These calculated values have been blurred a little, so none is exact.

At the approximate r2SCAN+rVV10 with HSE06 band edges level, the conduction band lineup (SrHBr measured from CaNb2O4) for SrHBr(001)/CaNb2O4(100) is about -0.98 eV.
Approximate DFT-r2SCAN ε(2-/3-) − Ev for a vacancy on the tungsten sublattice (V_W) in 2H-tungsten diselenide: about 1.2 eV.
The short answer is that the approximate HSE06 with spin–orbit coupling valence band lineup (AlAs measured from GaAs0.6875P0.3125) for AlAs/GaAsP (31.25% P) on a (001) GaAs0.6875P0.3125 substrate is about -0.5 eV.
Note that the approximate r2SCAN+rVV10 with HSE06 band edges valence band lineup (BiTeBr measured from GaS) for a vertical GaS/BiTeBr heterostructure of monolayers (remark: this method failed a lab check: barrier for holes) is -0.01 eV.
The value we adopt for the approximate r2SCAN (VASP, on a learned potential's structure, cutoff ev: 450, mesh ang: 32, semicore: True) average segregation energy per defect of the Σ13(510) boundary of W with P occupying interstitial position 3 is -2.11 eV.
